The (1 0 2) surface of ω-RhCu2Al7 was studied in an ML model of the study of adsorption in HSE06+D4 (starting from r2SCAN's structures), where its energy change on hydrogen adsorption using the HSE06 hybrid functional with Grimme's D4 dispersion equals -0.57 eV.

Within ML-RPBE, the (103) surface of NiCo2Ga3 [P4/mmm] is found to have an energy of adsorption of HCOO (GGA-RPBE) of -0.88 eV.